Zn<sub>2</sub>SiSe<sub>2</sub> (space group P-3m1), neutral vacancy on the selenium sublattice, Se-rich regime
functional: ML-r²SCAN+rVV10
defect formation energy: 3.14 eV